Machine-learning estimates, not calculations

* TiB (101)/NbIr (110): estimated r2SCAN+rVV10 work of separation 4.93 J/m²
* TaMoN (001)/CsHgF3 (100): estimated r2SCAN+rVV10 (remark: this method failed a lab check: work of separation) work of separation 2.57 J/m²
* Fm-3m Ca(110) on Fm-3m Na2O(111): estimated r2SCAN+rVV10 (remark: this method failed a lab check: work of separation) work of separation 0.81 J/m²
* C2221 Y3TaO7(110) on R-3m BaTiF6(11-20): estimated r2SCAN+rVV10 work of separation 0.72 J/m²
* Hf (10-11)/RbF (100): estimated r2SCAN+rVV10 (remark: this method failed a lab check: work of separation) work of separation 0.78 J/m²
* Fdd2 Ag2O3(010) on Fm-3m NaCl(100): estimated r2SCAN+rVV10 work of separation 0.69 J/m²
* LaSe (100)/NbAs (101): estimated r2SCAN+rVV10 work of separation 2.06 J/m²
* Pnma Co2Si(001) on Pm-3m LaZn(111): estimated r2SCAN+rVV10 work of separation 3.05 J/m²
* Sr (001) coating on Sc2Si2O7 (110): estimated r2SCAN+rVV10 (remark: this method failed a lab check: a work of adhesion's change between two substrates) work of separation 0.71 J/m²
* tetragonal PbTiO3 (100)/Bi2GeO5 (110): estimated r2SCAN+rVV10 work of separation 1.38 J/m²
* RuO2 (110)/orthorhombic BaTiO3 (100): estimated r2SCAN+rVV10 (remark: this method failed a lab check: work of separation) work of separation 1.71 J/m²
* Ti2O (01-11)/NaCl (100): estimated r2SCAN+rVV10 (remark: this method failed a lab check: work of separation) work of separation 0.45 J/m²
* AlF3 (10-14)/Ag2O (110): estimated r2SCAN+rVV10 work of separation 0.76 J/m²
* DyCl3 (010)/AgAlTe2 (101): estimated r2SCAN+rVV10 work of separation 0.18 J/m²
* Pm-3m VRh3(100) on Pm-3n Nb3Pt(110): estimated r2SCAN+rVV10 work of separation 4.9 J/m²
* TiN (001) coating on AlN (11−20): estimated r2SCAN+rVV10 (remark: this method failed its lab check) work of separation 1.43 J/m²
* P4/mmm NbIr(110) on Fd-3m ZnAl2O4(100): estimated r2SCAN+rVV10 (remark: this method failed a lab check: work of separation) work of separation 3.46 J/m²
* P63/mmc MgMoN2(10-12) on P6/mmm Li3N(10-10): estimated r2SCAN+rVV10 work of separation 0.92 J/m²
* CuS (0001)/CoSi2 (111): estimated r2SCAN+rVV10 work of separation 2 J/m²
* Im-3m Nb(100) on Fm-3m PtIn2(111): estimated r2SCAN+rVV10 work of separation 2.55 J/m²
* Ir (001) coating on BaWO4 (101): estimated r2SCAN+rVV10 (remark: this method failed a lab check: a work of adhesion's change between two substrates) work of separation 0.81 J/m²
* Pnnm CrB4(101) on Pm-3m Pd3Sn(100): estimated r2SCAN+rVV10 work of separation 3.56 J/m²
* Sc2O3 (100)/ZnAl2S4 (100): estimated r2SCAN+rVV10 work of separation 2.14 J/m²
* Im-3m Cs(110) on Pm-3m ZrRu(110): estimated r2SCAN+rVV10 work of separation 0.85 J/m²
* Ag2ZnSnS4 (001)/LiZnP (110): estimated r2SCAN+rVV10 work of separation 0.76 J/m²
* Pm-3m ZrRu(100) on P63/mmc Ru(0001): estimated r2SCAN+rVV10 work of separation 4.66 J/m²
* WC (11-20)/YPt3 (100): estimated r2SCAN+rVV10 work of separation 4.47 J/m²
* TaIr3 (111)/trigonal SiO2 (10-10): estimated r2SCAN+rVV10 (remark: this method failed a lab check: work of separation) work of separation 3.06 J/m²
* Ba5Ta4O15 (0001)/TbPO4 (110): estimated r2SCAN+rVV10 work of separation 0.84 J/m²
* CuAu (001)/AgInSe2 (110): estimated r2SCAN+rVV10 (remark: this method failed a lab check: work of separation) work of separation 1.73 J/m²
* K2Se3 (010)/MgTe (11-20): estimated r2SCAN+rVV10 work of separation 0.51 J/m²
* Ar (100)/cubic GeTe (100): estimated r2SCAN+rVV10 work of separation 0.14 J/m²